Estimates, from a fitted model

Parameter used for CaGd2GeBr4 — ML-estimated melting point: 1263 K
Likewise, KOSiN possesses an ML-estimated melting point of 1300 K.